OK so TaNa$_3$Se$_4$ has an ML-estimated band gap of 2.68 eV.
OK so Cs$_2$SnI$_{0.9}$Cl$_{5.1}$ (space group No. 225) has an ML-estimated band gap of 3.15 eV.